Rough figures, taken from calculations and perturbed at random.

Note on the F–Mg complex (F<sub>O</sub>–Mg<sub>Ti</sub>) in tetragonal TiSrO<sub>3</sub> (remark: sensitive to the host's soft mode; the perfect host can distort, which the reference lacks; the host may rearrange around Mg_Ti(0)): binding energy E<sub>b</sub> for neutral defects (isolated defects minus complex) with approximate HSE06 is 2.4 eV.
Question: For 1L-WTeSe/1L-WTe<sub>2</sub> (remark: this method failed a lab check: barrier for holes), what is the ΔE<sub>v</sub> (WTe<sub>2</sub> relative to WTeSe) in approximate r2SCAN+rVV10 with HSE06 band edges? Answer: about 1.18 eV.
With exchange and correlation described by approximate r²SCAN, the solute–vacancy pair binding energy (negative = repulsive) for Si migration by the vacancy mechanism in W (Im-3m, bcc, on W's site, paired with a vacancy of W) is 0.47 eV.
[approximate PBE0] The (+1/0) thermodynamic transition level above the valence band edge for an O interstitial defect (O<sub>i</sub>) in β-Si<sub>3</sub>N<sub>4</sub> is about 0.31 eV.
For the Cu Σ11(113) GB (4× supercell) with O substituted at its most open site, we find the approximate r²SCAN average segregation energy per defect to be -0.1 eV.
Using approximate HSE06, we find that the partition energy ΔE<sub>part</sub> (Si<sub>0.5</sub>Ge<sub>0.5</sub> − Si) for substitutional Sn on Ge or Si sites at the Si<sub>0.5</sub>Ge<sub>0.5</sub>/Si(001) interface (sheet concentration of 1.69×10¹⁴ atoms/cm²) (remark: the alloy is an ordered stand-in) is 0.0 eV.
For Zr2Si on Si(110), with segregated In (remark: this method failed its lab check), we find the approximate r2SCAN with HSE06 band edges p-SBH to be about 0.3 eV.
If approximate r²SCAN is used for Tl in Co at 700 K, the resulting GB segregation free energy is -0.86 eV.
For the upper bound on the 3D migration barrier for Be migration by the interstitial mechanism in ZrSiO4 (I41/amd, zircon-type, charge +2), the approximate r²SCAN value is about 2.9 eV.
For the Al–C complex (Al<sub>Ga</sub>–C<sub>Ga</sub>) in wurtzite GaN, we find the approximate HSE06 binding energy E<sub>b</sub> for (Al<sub>Ga</sub>-C<sub>Ga</sub>)<sup>••</sup> formed from Al<sub>Ga</sub><sup>×</sup> + C<sub>Ga</sub><sup>••</sup> (isolated defects minus complex) to be about 0.22 eV.
